# Values estimated by a neural network for materials that may not exist (not simulated directly)

| compound | symmetry | system | theory | remark | result |
|---|---|---|---|---|---|
| SrSi on an InP(100) substrate | - | - | ML-r2SCAN meta-GGA | - | interface energy -0.57 J/m² |
| amorphous La<sub>0.8</sub>Zr<sub>0.2</sub>O<sub>1.6</sub> on a Si<sub>3</sub>Ge substrate | - | - | ML-r²SCAN with hybrid band edges | a learned potential made the glass; this method failed a lab check | electron barrier 2.08 eV |
| tetragonal Dy<sub>2</sub>PdGeO<sub>6</sub> | No. 115 | - | ML-r2SCAN meta-GGA | - | formation energy -2.62 eV per atom |
| amorphous Ge<sub>5</sub>S<sub>34</sub>Si<sub>14</sub>Te<sub>47</sub> | - | - | ML-r²SCAN+D3 | a learned potential made the glass | formation energy -0.19 eV/atom |
| WRh<sub>3</sub> on an InAlAs<sub>2</sub>(001) substrate | - | - | ML-r²SCAN with HSE06 band edges | this method failed a lab check | electron barrier 0.68 eV |
| amorphous Ga<sub>47</sub>Sb<sub>29</sub>Se<sub>24</sub> | - | - | ML-r²SCAN+rVV10 | a learned potential made the glass | formation energy -0.18 eV/atom |
| stack of two VFeTe<sub>4</sub> monolayers | - | - | ML-r²SCAN+rVV10 | this method failed a lab check | work of separation 0.370 J/m² |
| crystalline HfZr on amorphous Al<sub>2</sub>O<sub>3</sub> | - | - | ML-r2SCAN meta-GGA | a learned potential made the glass | unrelaxed work of separation 4.02 J/m² |
| crystalline Sr<sub>3</sub>Cu on amorphous ZrO<sub>2</sub>, interfacial oxygen 2 nm⁻² | - | - | ML-r2SCAN meta-GGA | a learned potential made the glass | unrelaxed work of separation 3.24 J/m² |
| single-layer SnSe<sub>2</sub> on a ZrSiSe electrode | - | - | ML-r²SCAN+rVV10 | - | unrelaxed work of separation 0.25 J/m² |
| InP<sub>0.5</sub>As<sub>0.5</sub>/Cd<sub>0.5</sub>Mg<sub>0.5</sub>S<sub>0.4375</sub>Se<sub>0.5625</sub>, coherently strained to (001)-oriented In<sub>0.375</sub>Al<sub>0.625</sub>As | - | - | ML-HSE06 + SOC | this method failed a lab check | hole barrier from the first layer into the second 1.34 eV |
| rhombohedral HfNbB<sub>4</sub> | No. 166 | - | ML-PBEsol + SOC | - | phonon-limited resistivity at 300 K 7.2 μΩ cm |
| triclinic Sr<sub>4</sub>ZnSn | No. 2 | - | ML-PBEsol + SOC | - | phonon-limited resistivity at 300 K 115 μΩ cm |
| I-42m Cu2CdSnS4(001) on F-43m InP(110) | - | - | ML-r²SCAN+rVV10 with HSE06 band edges | - | valence offset (film less substrate) 0.15 eV |
| crystalline RuC on amorphous HfO2 with 2 O/nm² between them | - | - | ML-r2SCAN meta-GGA | a learned potential made the glass | unrelaxed work of separation 2.56 J/m² |
| CsNaTe | P4/nmm | Te vacancy | ML-DD-RSH-CAM | further charges may be stable | transition level above valence band (0/-1) 3.84 eV |